# A fitted model's guesses

When glassy 66.7SiO<sub>2</sub>–33.3Y<sub>2</sub>O<sub>3</sub> (mol%) is calculated with ML-HSE06 hybrid DFT (remark: a learned potential made the glass), the predicted E<sub>g</sub> (with band tails) is 5.69 eV. When amorphous As27Ge11Ga18S44 is calculated with ML-HSE06 hybrid DFT (remark: a learned potential made the glass), the predicted E<sub>gap</sub> (excl. tail states) is 2.21 eV.